# Neural-network predictions (not first-principles results)

When Y5Rh6Al (space group Immm, no. 71) is calculated with ML-r²SCAN, the Drude plasma frequency is 3.58 eV. We ran ML-r2SCAN+D3 on non-crystalline Sb29Te67S4 (at.%) (remark: a learned potential made the glass) and found that its formation energy per atom (ΔEf) is 0.01 eV/atom. We ran ML-r²SCAN on Yb2P2O7 (space group C2/m, no. 12) and found that its electron effective mass is 0.49 m_e. We ran ML-r2SCAN+rVV10 on BiOI monolayer/Mg (10-10) and found that its unrelaxed separation energy per unit area is 0.33 J/m². We ran ML-r2SCAN with HSE06 band edges on a HfRh3/BAs (110) stack (remark: this method failed a lab check) and found that its Schottky barrier to the conduction band is 1.48 eV. We ran ML-GGA-PBEsol on Zn3P3Pd2 (space group P6_3/mmc, no. 194) and found that its bulk modulus K is 114 GPa. When Cu16Cd8Ca7BaTe32 (space group I-42m, no. 121) is calculated with ML-r2SCAN+rVV10, the ΔHf is -0.57 eV/atom. We ran ML-r²SCAN on gallium vanadate (space group R3c, no. 161) and found that its εs is 7.0.